Rough figures, taken from calculations and perturbed at random.

For the strongest segregation energy of the W host with Na solute at T = 850 K, approximate r²SCAN yields -1.57 eV.
The predicted strongest segregation energy for Nb in Ni at 900 K, using approximate r²SCAN, is -0.66 eV.
The approximate r²SCAN data give the strongest segregation energy for the W host with B solute at T = 600 K as -4.61 eV.
Result for Sc in Ti at 450 K, approximate r²SCAN level, strongest segregation energy: -0.23 eV.
